Estimates from a network trained on simulations for materials that may not exist:

ML-r2SCAN+rVV10 run on triclinic C₁₈H₃₀N₄O₈Be₂ [No. 2] finished: effective mass of a hole (m*_h) = 11.4 m_0